| formula | symmetry | functional | absolute value of the hydrostatic piezoelectric modulus d_h [pC/N] |
|---|---|---|---|
| orthorhombic dysprosium yttrium oxide Dy₇YO₁₂ | I2₁2₁2₁ | ML-r2SCAN and HSE06 | 0.0 |
| Ag2BeSiS4 | Pmn21 | ML-r2SCAN meta-GGA | 0.6 |
| triclinic gadolinium tin oxide Gd₂Sn₂O₇ | P1 | ML-r2SCAN and HSE06 | 2.6 |
| monoclinic Zn₃Te₂Se | Cc | ML-r2SCAN+rVV10 and r2SCAN | 0.2 |
| Sb2O(SeO4)2 | P41212 | ML-r2SCAN meta-GGA | 0.1 |
| tetragonal Sr₄ZnCoSi₄O₁₄ | I4̄ | ML-r2SCAN+U and HSE06 | 0.1 |
| TiRuTe | F-43m | ML-r2SCAN meta-GGA | 0.0 |
| orthorhombic ordered Hg₀.₂₅Cd₀.₇₅S | Cmc2₁ | ML-r2SCAN meta-GGA | 0.5 |
| monoclinic Ca₃B₆S₁₁F₂ | P2₁ | ML-r2SCAN meta-GGA | 1.6 |
| Mg2TiO(PO4)2 | Cc | ML-r2SCAN meta-GGA | 10.6 |
| Na2ReH9 | P-62m | ML-r2SCAN meta-GGA | 0.0 |
| orthorhombic Rb₂LiNO₄ | Cmc2₁ | ML-r2SCAN meta-GGA | 0.5 |
| cubic gold gallium chromium selenide AuGaCr₄Se₈ | F4̄3m | ML-r2SCAN and PBEsol+U | 0.0 |
| orthorhombic samarium neodymium oxide Sm₇NdO₁₂ | I2₁2₁2₁ | ML-r2SCAN and HSE06 | 0.0 |
| BaSbTaO6 | P312 | ML-r2SCAN meta-GGA | 0.0 |
| tetragonal Cu₂MgTeS₄ | I4̄2m | ML-r2SCAN meta-GGA | 0.3 |
| monoclinic ordered AgBTe₀.₅S₁.₅ | C2 | ML-r2SCAN meta-GGA | 1.4 |
| Ni3Sn2O7 | Ima2 | ML-r2SCAN meta-GGA | 1.0 |
| Mg2ZnS3 | Fdd2 | ML-r2SCAN meta-GGA | 0.1 |
| Al4O4Se3 | Amm2 | ML-r2SCAN meta-GGA | 1.3 |
| hexagonal Cs₃Tb₉SiGe₂S₂₁ | P6₃ | ML-r2SCAN meta-GGA | 3.8 |
| Mg2Cd3Hg3Se4S4 | P-43m | ML-r2SCAN+rVV10 and r2SCAN | 0.0 |
| tetragonal strontium indium selenide SrIn₂Se₄ | P4̄2m | ML-r2SCAN+rVV10 and r2SCAN | 0.0 |
| Zn3As2Se8 | P-4n2 | ML-r2SCAN meta-GGA | 0.2 |
| monoclinic ordered Cd₀.₂₅Zn₀.₇₅S | P2₁ | ML-r2SCAN meta-GGA | 0.3 |
| triclinic C₅H₈CsNO₄ | P1 | ML-r2SCAN+rVV10 and r2SCAN | 3.1 |
| cubic MnCo₃S₂O₂ | P4̄3m | ML-r2SCAN+U and PBEsol+U | 0.1 |
| orthorhombic zinc barium sulfide Zn₂BaS₃ | Fdd2 | ML-r2SCAN meta-GGA | 1.2 |
| orthorhombic NaH₂PO₄ | Pna2₁ | ML-r2SCAN meta-GGA | 4.6 |
| triclinic NH₄Fe(SO₄)₂·2H₂O | P1 | ML-r2SCAN+U and HSE06 | 4.4 |
| monoclinic CaZn₃ScBO₇ | C2 | ML-r2SCAN meta-GGA | 2.1 |
| rhombohedral strontium bismuth rhodium oxide Sr₂BiRh₃O₈ | R3m | ML-r2SCAN meta-GGA | 2.9 |